Estimated by a model fitted to DFT

surrogate r2SCAN+rVV10 run on rhombohedral MoB2 (10-14)/orthorhombic RuB2 (100) stack finished: interface separation energy = 3.8 J/m²
surrogate r2SCAN+rVV10 run on δ-Ni2Si (001)/hexagonal Sr (10-10) stack finished: interface separation energy = 2.3 J/m²
surrogate r2SCAN+rVV10 run on NiAs-type RhTe (10-10)/hcp Os (0001) stack finished: interface separation energy = 2.7 J/m²
surrogate r2SCAN+rVV10 run on monoclinic AlNbO4 (20-1)/trigonal Te (10-10) stack finished: interface separation energy = 0.3 J/m²